Cs3KSn2Si2 in I-4c2 by ML-DFT-HSE06 -> estimated band gap Eg 1.6 eV
Na7W4Se3F30 in R-3m, #166 by ML-r2SCAN+U -> estimated band gap Eg 1.0 eV